formula & space group & case & theory & result \\
\hline
Co5 Pd4 & #1 & - & ML-DFT-r2SCAN & reflectivity at 650 nm 68.3 % \\
Ba2 Si2 Te1 & #122 & 300 K & ML-DFT-r2SCAN & 100 × τ_4ph⁻¹/τ_total⁻¹ for heat-carrying modes 7.5 \\
Co1 Cr1 Pt6 & #123 & point defect V_Pt^×, Pt-rich & ML-DFT-r2SCAN & formation energy before geometry optimization 1.67 eV \\
Au5 Ir5 Mg2 P3 & #24 & - & ML-DFT-r2SCAN & stiffness matrix element C12 143 GPa \\
EuGeI4 & P2/m & - & ML-r2SCAN+rVV10 shifted to the HSE06 gap & index of refraction along c at a wavelength of 589 nm 2.25 \\
Bi1 La3 O1 & #40 & - & ML-r2SCAN+rVV10 & D(E_F) 0.575 per eV per atom \\
La2RhAu4Sn3 & P-4m2 & - & ML-DFT-r2SCAN & volume-normalized absorption cross section of a small nanosphere in water (700–1350 nm) 6.47 μm²/μm³ \\
Au1 Ca6 Ni1 & #6 & - & ML-DFT-r2SCAN & bulk modulus 24 GPa \\